Values estimated by a neural network (not first-principles results):

We ran ML-r²SCAN on SrNi9Ge3 [C2/m] and found that its predicted band gap Eg is 0.0 eV.
When arsenic-site carbon (C_As) in Ag2CuAsO4 [P1, no. 1] is calculated with ML-HSE06 (remark: further charges may be stable), the trap level Et − Ev (0/−) is 0.5 eV.
We ran ML-r2SCAN+rVV10 on TmSBr(001) [Pmmn, no. 59] (remark: 4f levels left out) and found that its ionisation energy is 7.1 eV.
When NaLiB2Te4 [I-4] is calculated with ML-G0W0 with spin-orbit coupling, the predicted band gap Eg is 2.4 eV.
We ran ML-HSE06 + spin-orbit coupling on In0.5625Al0.4375As0.3125Sb0.6875/Cd0.75Mg0.25Se0.9375Te0.0625 on ZnTe(001) (remark: this method failed a lab check) and found that its valence band offset (first layer relative to the second layer) is 1.3 eV.
We ran ML-r2SCAN on a learned potential's paths on Mg migration by the interstitial mechanism in YMg [Pm-3m] (path: the easiest) and found that its migration barrier is 0.2 eV.
When nitrogen-site sulfur (S_N) in AlN [Fm-3m, no. 225] is calculated with ML-HSE06 (remark: further charges may be stable), the trap level Et − Ev (+/0) is 5.7 eV.
When the Y(0001)/1L-SnO contact is calculated with ML-r2SCAN+rVV10, the energy per unit area to separate the interface into unrelaxed slabs is 1.3 J/m².
When a neutral missing potassium atom (v_K) in KAu3Al4 [P4/mmm, no. 123] (under potassium-rich conditions) is calculated with ML-r²SCAN, the defect formation energy is 1.9 eV.
When a-Al22.4Hf12.4Si5.2O42N18 is calculated with ML-r2SCAN+rVV10 (remark: a learned potential made the glass), the Young's modulus is 163 GPa.
We ran ML-r²SCAN on a neutral Si vacancy in FeTiSi [P4/nmm] (Si-rich) and found that its defect formation energy is 3.1 eV.
When Os20Ga3B6 [Fm-3m] is calculated with ML-r2SCAN, quasi-harmonic to first order, the direction-averaged linear expansion coefficient αL(300 K) computed with the r2SCAN functional is 7 ppm/K.
When ordered Ti2Sn0.5Ge0.5N [P-6m2, no. 187] is calculated with ML-r²SCAN, the G is 89 GPa.
When a Hf0.9Pd0.1O1.16N0.5/4H-SiC stack is calculated with ML-r2SCAN with hybrid band edges (remark: a learned potential made the glass; this method failed a lab check), the conduction band offset (insulator minus the semiconductor) is -0.1 eV.
When bcc Cr(100)/anti-K2NiF4-type Ca4P2O(001) is calculated with ML-r2SCAN+rVV10 with HSE06 band edges (remark: this method failed a lab check), the φBn is 0.0 eV.
When dilute-limit Ca incorporation in Ag [P63/mmc, no. 194] is calculated with ML-r²SCAN, the solution enthalpy referenced to the pure solute element is -0.4 eV.
When Ba2CaTeO6(0001) [R-3, no. 148] (from the bulk band edges) is calculated with ML-HSE06, the ionisation energy is 4.3 eV.
We ran ML-r2SCAN+rVV10 on ZrWS4 [P63mc, no. 186] and found that its G is 29 GPa.
When amorphous Zr92B5Si3 at 3.424 g/cm³ is calculated with ML-r2SCAN+rVV10 (remark: a learned potential made the glass), the Young's modulus is 156 GPa.
We ran an ML model of a dielectric-dependent hybrid + spin-orbit coupling on β-(Al0.375Ga0.625)2O3/β-AlGaO3 on a (010) β-Al0.5In0.25Ga1.25O3 substrate (remark: this method failed a lab check) and found that its conduction band offset (second layer relative to the first layer) is 0.3 eV.
When Mg3SiB4 [P-6m2, no. 187] is calculated with ML-r²SCAN, the G is 81 GPa.
When La0.5Y0.5Al0.25Ga0.75O3/KTa0.75Nb0.25O3 on a (001) SrTiO3 substrate is calculated with an ML model of a dielectric-dependent hybrid + spin-orbit coupling (remark: this method failed a lab check), the conduction band offset (second layer relative to the first layer) is -2.7 eV.
We ran ML-r2SCAN+rVV10 on Cs2NaLuI6 [Fm-3m, no. 225] and found that its electron band mass is 1.1 m_0.
We ran ML-r2SCAN+rVV10 on bilayer La2GeI2 (group 166) (remark: this method failed a lab check) and found that its work of separation W_sep is 0.20 J/m².
When the (100) surface of FrLiCdS2 [I-4m2] is calculated with ML-r2SCAN+rVV10, the ionisation energy is 5.0 eV.
When β-AlGaO3/β-AlIn0.5Ga0.5O3 on a (010) β-Al0.75Ga1.25O3 substrate is calculated with an ML model of a dielectric-dependent hybrid + spin-orbit coupling (remark: this method failed a lab check), the valence band offset (first layer relative to the second layer) is 0.0 eV.
We ran ML-r2SCAN+rVV10 on amorphous Ge49Se25Ca26 (remark: a learned potential made the glass) and found that its Young's modulus is 50 GPa.
We ran ML-r²SCAN on Ba4Pt3Ge [Pmm2] and found that its enthalpy of formation is -0.8 eV per atom.
When Ta(110) on SnO2(100) (rutile structure) is calculated with ML-r2SCAN+rVV10 with HSE06 band edges, the φBn is -0.5 eV.
When the Li–Ba exchange defect in LiBa3RuO6 [C2/c, no. 15] (charge: 0) is calculated with ML-r²SCAN, the energy required to interchange two atoms on nearby lattice sites is 2.2 eV.
When the orthorhombic La3TaO7(110)/rhombohedral Sr2NI(0001) interface is calculated with ML-r2SCAN+rVV10 with HSE06 band edges, the valence band offset (film relative to the substrate) is -0.1 eV.
We ran ML-r2SCAN+rVV10 with HSE06 band edges on the tetragonal Ga2AsP(100) [zincblende (110)]/monoclinic In6S7(001) interface and found that its valence band offset (film relative to the substrate) is 0.0 eV.